Machine-learning estimates, not calculations

{"compound": "bixbyite yttrium sesquioxide", "space_group": "Ia-3", "system": "vacancy-mediated tellurium diffusion on the oxygen sublattice, charge state -2", "method": "surrogate DFT (r2SCAN)", "migration barrier [eV]": 3.23}
{"compound": "polar orthorhombic hafnium(IV) oxide", "space_group": "Pca21", "system": "interstitial carbon (C_i) diffusion, charge state 0", "method": "estimated DFT (r2SCAN)", "migration barrier [eV]": 1.51}
{"compound": "α-quartz SiO2", "space_group": "P3221", "system": "Ca on Si's site next to interstitial C", "method": "estimated hybrid DFT (HSE06)", "remark": "shallow levels aren't counted", "transition level above valence band (+1/0) [eV]": 2.87}
{"compound": "monoclinic ZrO2", "space_group": "P21/c", "system": "P on O's site next to interstitial K", "method": "surrogate hybrid DFT (HSE06)", "remark": "shallow levels aren't counted", "transition level above valence band (+4/+2) [eV]": 2.33}
{"compound": "C", "space_group": "Fd-3m", "system": "Se on C's site next to Zn on C's site", "method": "surrogate hybrid DFT (HSE06)", "remark": "shallow levels aren't counted", "transition level above valence band (0/-1) [eV]": 4.42}
{"compound": "Si (elemental silicon)", "system": "N_i-H_Si pair", "method": "ML-estimated hybrid DFT (HSE06)", "binding energy (positive if they attract) (Fermi level at the valence band's top) [eV]": 2.1}
{"compound": "wurtzite GaN", "space_group": "P63mc", "system": "interstitial Cl next to interstitial Cu", "method": "ML-hybrid DFT (HSE06)", "binding energy (positive if they attract) (between neutral defects) [eV]": 1.69}
{"compound": "4H-carborundum", "space_group": "P63mc", "system": "H_Si-Ga_Si pair", "method": "estimated hybrid DFT (HSE06)", "binding energy (positive if they attract) (Ga_Si(-1) + H_Si(-3) → Ga_Si–H_Si(-4)) [eV]": -1.05}